Predictions of a model fitted to DFT (not simulated directly).

Within ML-DFT (r2SCAN), Ta$_{9}$Mo$_{9}$IrRh$_{5}$W$_{8}$ in C2/m, No. 12 is found to have an unscreened plasma frequency of 3.75 eV.

Cu$_{4}$Tc$_{9}$Au$_{8}$ in P3, No. 143 was studied in ML-DFT (r2SCAN), where its unscreened plasma frequency equals 3.14 eV.

Within ML-DFT (r2SCAN), Zr$_{4}$Ru$_{3}$Pd in Pmmm, No. 47 is found to have an unscreened plasma frequency of 4.60 eV.

ZrWNbFe in P4mm, No. 99 was studied in ML-DFT (r2SCAN), where its unscreened plasma frequency equals 4.48 eV.

LaY7ThIr7Pb7 in C2221 was studied in ML-DFT (r2SCAN), where its unscreened plasma frequency equals 2.21 eV.

Within ML-DFT (r2SCAN), Y$_{2}$Al$_{25}$Cr$_{3}$Ir$_{5}$ in P4/mmm, No. 123 is found to have an unscreened plasma frequency of 2.29 eV.

Ba$_{2}$MnLaSe$_{5}$ in Cmc2$_{1}$, No. 36 was studied in ML-r2SCAN+rVV10, where its unscreened plasma frequency equals 0.86 eV.

ordered HfMg$_{0.5}$Zn$_{0.5}$ in P4/mmm, No. 123 was studied in ML-DFT (r2SCAN), where its unscreened plasma frequency equals 3.30 eV.

Within ML-DFT (r2SCAN), Cu2NiSnS4 in C2 is found to have an unscreened plasma frequency of 0.52 eV.

Within ML-DFT (r2SCAN), Y$_{2}$WPt$_{4}$Si$_{3}$ in P-4m2, No. 115 is found to have an unscreened plasma frequency of 2.81 eV.

Sc5IrBi2 in Pnma, orthorhombic was studied in ML-DFT (r2SCAN), where its unscreened plasma frequency equals 1.28 eV.

Fe$_{2}$Mn$_{2}$IrPtAl$_{2}$ in P-4m2, No. 115 was studied in ML-DFT (r2SCAN), where its unscreened plasma frequency equals 2.73 eV.